Formula	Symmetry	System	Functional	IP [eV]
Ga₂SeS₂	C2/m	(001) surface plane, from the bulk band edges	ML-r²SCAN+rVV10	6.08